| formula | space group | functional | remark | result |
|---|---|---|---|---|
| TaTlPd3Rh3 | P4mm | ML-DFT-r2SCAN | - | absorptive part of the interband relative permittivity at 1 eV 47.0 |
| AuCs8Cu16Sc7Se32 | P-1 | ML-r2SCAN+rVV10 | - | V/N 25.4 Å^3/atom |
| Sn5Mn4Au | P4/mmm | ML-DFT-r2SCAN | - | cohesion energy 3.22 eV/atom |
| NSZr | R-3m | ML-DFT-HSE06 | - | predicted minimum direct band gap 1.91 eV |
| Y2TeSe2 | I41md | ML-r2SCAN+rVV10 | - | vibrational Helmholtz free energy at 200 K -7.9 meV atom⁻¹ |
| Sr3CuNi4Sb4F4 | F-43m | ML-DFT-r2SCAN | - | absorptive part of the interband relative permittivity at 0.75 eV 12.1 |
| VAgP | Cmcm | ML-DFT-r2SCAN | - | bandgap calculated with spin–orbit coupling (SOC) 0.00 eV |
| Ga3MgMn4 | R-3m | ML-DFT-r2SCAN | - | elastic stiffness C33 178 GPa |
| Mg3TiZr3 | P63/m | ML-DFT-r2SCAN | - | L* value 81.6 |
| hexagonal CoSn(0001) with an orthorhombic ZrSi2(021) overlayer | - | ML-r2SCAN+rVV10 | - | contact potential difference (CPD) 0.20 eV |
| amorphous Ga52Al35W8Sn5 oxide | - | ML-r2SCAN with HSE06's shift | a learned potential made the glass; this method failed a lab check | refractive index at 633 nm 1.841 |
| GeMnNi5 | P1 | ML-DFT-r2SCAN | - | absorptive part of the interband relative permittivity at 2 eV 22.8 |